Formula & Space group & Functional & Remark & Highest phonon wavenumber at q = 0 (without LO–TO splitting) [cm⁻¹] \\
\hline
C7H8AgN5O3 & P-1 & ML-r2SCAN+rVV10 & without LO-TO splitting & 3240 \\
Mo5N3 & P63/mmc & ML-r2SCAN+rVV10 & without LO-TO splitting & 621 \\
Ca$_3$HfV$_2$O$_9$ & C2 & ML-r2SCAN+U & without LO-TO splitting & 828 \\
SrLaON & Pbcm & ML-PBE0 & without LO-TO splitting & 502 \\
strontium zincate & R$\bar{3}$m & ML-r2SCAN meta-GGA & without LO-TO splitting & 735 \\
Na$_8$Al$_2$ZnGe$_3$O$_{14}$ & P$\bar{1}$ & ML-r2SCAN meta-GGA & without LO-TO splitting & 863 \\
Cd2GeO4 & P4122 & ML-r2SCAN meta-GGA & without LO-TO splitting & 681 \\
NaLuCl$_4$ & Pbcn & ML-r2SCAN+rVV10 & without LO-TO splitting & 299 \\
Ba(CSc$_3$)(Sc$_2$) & P1 & ML-r2SCAN+U+rVV10 & without LO-TO splitting & 447 \\
Ga2CrS4 & Imma & ML-r2SCAN meta-GGA & without LO-TO splitting & 381 \\
Fr$_2$U$_3$S$_6$ & C2/m & ML-r2SCAN+rVV10 & without LO-TO splitting & 279 \\
LuMgCuS3 & R3m & ML-HSEsol & without LO-TO splitting & 369 \\
HfTh$_7$O$_{16}$ & Fmmm & ML-r2SCAN meta-GGA & without LO-TO splitting & 640 \\
tantalum(IV) telluride & P6$_3$/mmc & ML-HSE06+D3 & without LO-TO splitting & 223 \\
Sc3WN5 & P21/m & ML-r2SCAN meta-GGA & without LO-TO splitting & 918 \\
CuIrGe & I4$_1$md & ML-r2SCAN meta-GGA & without LO-TO splitting & 261 \\
Mo$_9$Se$_{11}$ & P6$_3$/m & ML-r2SCAN meta-GGA & without LO-TO splitting & 311 \\
Ca2BTaO6 & P21/c & ML-r2SCAN meta-GGA & without LO-TO splitting & 1044 \\
Ca$_3$Si$_3$GePbO$_{12}$ & R$\bar{3}$ & ML-r2SCAN+rVV10 & without LO-TO splitting & 1023 \\
Li3Mg2F7 & P4222 & ML-r2SCAN0 & without LO-TO splitting & 623 \\
CsBaNb$_2$O$_6$F & Pna2$_1$ & ML-r2SCAN meta-GGA & without LO-TO splitting & 923 \\
Sr3CdB4H4O12 & P3m1 & ML-r2SCAN meta-GGA & without LO-TO splitting & 3326 \\
Hg$_2$CuSe$_3$ & Cc & ML-r2SCAN+rVV10 & without LO-TO splitting & 213 \\
Co7RuPt4Se16 & Fd-3m & ML-r2SCAN meta-GGA & without LO-TO splitting & 288 \\
RbCuPd$_3$ClO$_{10}$ & P2$_1$ & ML-r2SCAN+rVV10 & without LO-TO splitting & 845 \\
Ba2Cu2La3 & C2/m & ML-r2SCANh & without LO-TO splitting & 139 \\
Sr$_2$WO$_5$ & Pna2$_1$ & ML-r2SCAN+U & without LO-TO splitting & 885 \\
Lu$_3$SnSe$_7$ & Amm2 & ML-r2SCAN meta-GGA & without LO-TO splitting & 225 \\
Ca$_3$SiH$_2$ & Cmcm & ML-r2SCAN meta-GGA & without LO-TO splitting & 1083 \\
SrScMnNbO$_6$ & P1 & ML-r2SCAN+U & without LO-TO splitting & 768 \\
KTl$_3$Pb$_2$F$_{12}$ & P$\bar{3}$1m & ML-r2SCAN meta-GGA & without LO-TO splitting & 442 \\
Na$_2$ZrCl$_6$O$_{18}$ & R$\bar{3}$ & ML-r2SCAN meta-GGA & without LO-TO splitting & 1099 \\